Predictions of a model fitted to DFT for materials that may not exist.

Q: What does ML-r2SCAN give for the (001) surface of InNb3O8 (P21/m) (from the bulk band edges)?
A: The IP is 5.8 eV.

Q: What does ML-r²SCAN+rVV10 give for a MgSrCa2Se4(11-3) slab (P2/m) (from the bulk band edges)?
A: The IP is 4.9 eV.

Q: What does ML-r2SCAN give for a SrLi2S2(10-11) slab (P-3m1) (from the bulk band edges)?
A: The IP is 4.8 eV.

Task: estimate the ML-r2SCAN result for the (001) surface of SrSb2O6 (Pmma) (from the bulk band edges).
Answer: IP 6.5 eV